Estimates, from a fitted model

# ML-estimated direct gap [eV]; ML-estimated electronic dielectric constant
In7H10O2Se12Cs3 | 2.57 4.80
Cu2Ru2O7 | 0.22 13.9
ZrNF | 3.60 5.2
K2Pt3S4 | 1.99 6.2
Cd3Te2Br2 | 2.66 5.5
PS3 | 3.00 4.72
Li4Sb0.06N0.94H | 3.03 4.61
Mn4GaAgSe6 | 2.14 6.3